Predictions of a model fitted to DFT for possibly hypothetical materials (not calculations):

Crystal & Space group & Functional & Remark & Result \\
\hline
C26H24Cl6Ga2P2 & P-1 & ML-r2SCAN+rVV10 & - & enthalpy of formation -0.19 eV/atom \\
amorphous Si$_{0.4}$Hf$_{0.31}$Al$_{0.29}$O$_{x}$N$_{y}$ (N/(N+O) = 0.26) & - & ML-r2SCAN with HSE06's shift & a learned potential made the glass; this method failed a lab check & estimated Tauc gap 4.52 eV \\
NiAl (110)–TiSi$_{2}$ (010) (C54 type) interface & - & ML-r2SCAN+rVV10 & this method failed a lab check & work of separation 2.88 J/m² \\
amorphous Y$_{2}$O$_{3}$-SiO$_{2}$ (36.1 mol% Y$_{2}$O$_{3}$, balance SiO$_{2}$) & - & ML-DFT (r2SCAN) & a learned potential made the glass & estimated gap with tail states 4.60 eV \\